Estimates for ideal, clean interfaces

Im-3m Na(100) on P63mc CdSe(10-10) by ML-predicted r2SCAN+rVV10 (remark: this method failed a lab check: work of separation) => work of separation 0.93 J/m²
R-3m BaGeF6(11-20)/I4/mmm CaO2(001) interface by ML-predicted r2SCAN+rVV10 => work of separation 0.51 J/m²
Re(0001) on polar orthorhombic hafnia-structured HfO2(210) by ML-predicted r2SCAN+rVV10 (remark: this method failed a lab check: a work of adhesion's change between two substrates) => work of separation 1.76 J/m²
Fm-3m Co2MnAl(111)/P63/mmc NbSe2(0001) interface by ML-predicted r2SCAN+rVV10 => work of separation 2.21 J/m²